Estimates, from a fitted model

# ML-estimated band gap [electron volts]
Sr2MgO2Cl2 | 5.61
In₀.₂Ga₀.₈P | 2.24
GdTl₂Ag₂Se₄ | 1.14
P₁.₉As₀.₁Se₂O₃ | 2.94
Al₀.₉In₀.₁As | 2.22
B₀.₉Si₀.₁ | 1.88
Sr₂SnO₂S₂ | 2.77
Cs1.6Rb0.4ZrCl6 | 4.69